amorphous 82.4WO3·10La2O3·7.6B2O3 was studied in ML-r2SCAN (remark: a learned potential made the glass), where its static relative permittivity equals 10.5.
Within ML-r2SCAN, the (110) surface of La3GdTi6Pt2O22 (space group P-421m) (from the bulk band edges) is found to have a valence band maximum below the vacuum level of 6.06 eV.
Within ML-r2SCAN+rVV10, ZrTaFe2(211) surface (space group Fm-3m, no. 225) is found to have a WF of 3.79 eV.
amorphous Al66Mg34 oxynitride with 17% N was studied in ML-r2SCAN with HSE06's shift (remark: a learned potential made the glass; this method failed a lab check), where its estimated Tauc band gap equals 4.35 eV.
An indium-on-sulfur antisite in NaInS2 (space group Pna21, no. 33) (optimal growth conditions for forming the defect) was studied in ML-r2SCAN with HSE06 band edges (remark: further charges may be stable), where its formation energy with the Fermi level at midgap equals 2.01 eV.
Within ML-r2SCAN+rVV10 with HSE06 band edges, molybdenum dioxide (100) [P42/mnm]/barium stannate (100) [Pm-3m], fit 2 (remark: this method failed a lab check) is found to have an n-type SBH of 0.21 eV.
Within ML-r2SCAN+rVV10, AgYSnS4 (space group Imma, no. 74) is found to have an effective mass (holes) of 0.88 m_0.
Within ML-r2SCAN, Fe73Na27 glass (remark: a learned potential made the glass) is found to have a mass density ρm of 5.06 g cm⁻³.
Within ML-r2SCAN, MgSb3Mo3Au3S7 (space group P-1, no. 2) is found to have an optical dielectric constant calculated with r2SCAN of 15.8.
The (0001) surface of Sc7Tl2B10Sb (space group R3m) was studied in ML-r2SCAN, where its ΔE_O* (r2SCAN) equals 0.61 eV.
Within ML-r2SCAN with HSE06 band edges, a ZrIr2 contact on boron phosphide (001) (remark: this method failed a lab check) is found to have an n-type SBH of 1.04 eV.
Within ML-r2SCAN+rVV10, amorphous 37.1Ta2O5·60.1TiO2·2.8Sc2O3 (remark: a learned potential made the glass) is found to have a mass density ρm of 6.18 g cm⁻³.
Rb3BP2 (space group C2/c, no. 15) was studied in ML-HSEsol, where its estimated energy gap equals 2.47 eV.
The (110) surface of In4SbP3 (space group Pmn21) was studied in ML-r2SCAN+rVV10, where its surface formation energy equals 0.64 J/m^2.
P63/mmc Mg(10-11) on Pm-3m LaZn(100) was studied in ML-r2SCAN+rVV10 (remark: this method failed a lab check), where its work of separation per unit area equals 1.83 J/m^2.
Within ML-HSE06, Na2SnTeSe2 (space group P1, no. 1) is found to have an estimated energy gap of 2.20 eV.
amorphous Zr0.62Sr0.33Sc0.05O0.722N0.615 was studied in ML-r2SCAN with HSE06's shift (remark: a learned potential made the glass; this method failed a lab check), where its estimated Tauc band gap equals 3.12 eV.
Within ML-r2SCAN+rVV10, single-layer gallium(II) sulfide contacted by arsenic (01-12) is found to have an unrelaxed work of adhesion of 0.29 J/m^2.
Hf32AlC24N7(001) surface (space group P4/mmm, no. 123) was studied in ML-r2SCAN, where its ΔE_F* (r2SCAN) equals -1.85 eV.
Ni6ZnSb (space group Fm-3m, no. 225) was studied in ML-r2SCAN, where its B0 equals 191 GPa.
Within ML-r2SCAN, the (110) surface of Cd5Ga6SO7 (space group P21/c) is found to have a WF of 4.12 eV.
Within ML-r2SCAN, a dilute O solute in Ga (space group P63/mmc) is found to have a dissolution energy from the elemental solute of -0.90 eV.
amorphous 82.4TiO2·17.6La2O3 was studied in ML-r2SCAN (remark: a learned potential made the glass), where its static relative permittivity equals 28.0.
The (110) surface of Ti3P4 (space group I-43d) was studied in ML-r2SCAN, where its WF equals 4.62 eV.
Within ML-r2SCAN, a zirconium trialuminide contact on AlGaN2 (0001) is found to have an areal energy density of the interface of 0.83 J/m^2.
Within an ML model of a dielectric-dependent hybrid + SOC, an Y0.5Bi0.5Ga0.25Lu0.75O3/BiGa0.5In0.5O3 heterostructure on SrTiO3(001) (remark: this method failed a lab check) is found to have a valence band offset of Y0.5Bi0.5Ga0.25Lu0.75O3 with respect to BiGa0.5In0.5O3 of 0.27 eV.
Within ML-r2SCAN with HSE06's shift, amorphous Al60Hf27Sc13 oxynitride with 47% N (remark: a learned potential made the glass; this method failed a lab check) is found to have an estimated Tauc band gap of 3.90 eV.
Within ML-r2SCAN with HSE06 band edges, an interstitial zirconium atom in PtO2 (platinum dioxide) (space group Fm-3m, no. 225) (remark: further charges may be stable) is found to have a transition level ε(+/0) measured from the VBM of 2.07 eV.
Bi3Ir on amorphous Al2O3 with 2 O/nm² between them was studied in ML-r2SCAN (remark: a learned potential made the glass; this method failed a lab check), where its EWF equals 4.54 eV.
Within ML-r2SCAN, Co2Ge3 (space group R-3c, no. 167) is found to have a resistivity ρ at 300 K of 45.7 uOhm cm.
Within ML-HSE06 + SOC, Al0.0625Ga0.9375As0.0625Sb0.9375/Hg0.3125Cd0.6875S0.3125Se0.6875 on InAs(001) (remark: this method failed a lab check) is found to have a conduction band offset of Hg0.3125Cd0.6875S0.3125Se0.6875 with respect to Al0.0625Ga0.9375As0.0625Sb0.9375 of -0.88 eV.
Within ML-r2SCAN, crystalline Hf3Ta on amorphous HfO2 (remark: a learned potential made the glass; this method failed a lab check) is found to have an EWF of 3.59 eV.